# Properties predicted by machine learning for possibly hypothetical materials (not first-principles results)

According to ML-r²SCAN, a TiGa₂(001) slab in Fddd has a work function Φ of 4.1 eV.